# Values estimated by a neural network for known or invented materials (not simulated directly)

GaN/amorphous Zr0.3Ge0.7O2 interface; ML-r2SCAN with hybrid band edges (remark: a learned potential made the glass; this method failed a lab check); CBO (barrier for electrons) 1.4 eV
InGaAs2/amorphous Hf0.8Al0.2O1.38N0.35 interface; ML-r2SCAN with hybrid band edges (remark: a learned potential made the glass; this method failed a lab check); CBO (barrier for electrons) 2.5 eV
InGaAs2/amorphous Ti0.8Ta0.2O2.1 interface; ML-r2SCAN with hybrid band edges (remark: a learned potential made the glass; this method failed a lab check); CBO (barrier for electrons) 1.5 eV
ML MoTe2/amorphous Zr0.8Er0.2O1.9 interface; ML-r2SCAN with hybrid band edges (remark: a learned potential made the glass; this method failed a lab check; 4f levels left out); CBO (barrier for electrons) 1.7 eV